Machine-learning estimates, not calculations

Compound & Symmetry & Case & Method & Result \\
\hline
rutile GeO2 & - & interstitial Co next to interstitial H & estimated HSE06 & reaction energy gain for Co_i(+3) + H_i(+1) → Co_i–H_i(+4) -0.82 eV \\
4H-SiC & - & B at a C site paired with a F atom occupying a C site & ML-predicted HSE06 & defect-pair binding energy for B_C(-1) + F_C(+3) → B_C–F_C(+2) 1.59 eV \\
crystalline InGaZnO4, with Ga and Zn ordered in rows & - & nearest-neighbour configuration of one Zr atom in place of a host In atom and one Be atom in place of a host Ga atom & surrogate HSE06 & binding energy when E_F lies at the valence band's top -0.12 eV \\
low quartz (SiO2) & - & F_O substitutional defect as a nearest neighbour of one C atom in an interstitial position & ML-HSE06 & association energy for F_O(-1) + C_i(0) → F_O–C_i(-1) 4.02 eV \\
monoclinic HfO2 & - & Sn substituting for Hf next to As on the Hf sublattice & surrogate HSE06 & energy gain upon As_Hf(+1) + Sn_Hf(0) → As_Hf–Sn_Hf(+1) 0.19 eV \\
wurtzite GaN & P63mc & C on N's site next to La on Ga's site & ML-predicted HSE06 & binding energy, neutral complex from neutral partners 0.41 eV \\
cubic BN & - & Ta occupying one B site in the first coordination shell of substitutional O on the N site & estimated HSE06 & charge-conserving binding energy for O_N(+1) + Ta_B(-1) → O_N–Ta_B(0) 2.56 eV \\
monoclinic ZrO2 & - & substitutional Cu on the Zr site and the V_O defect side by side & surrogate HSE06 & binding energy associated with Cu_Zr(-1) + v_O(+2) → Cu_Zr–v_O(+1) 1.6 eV \\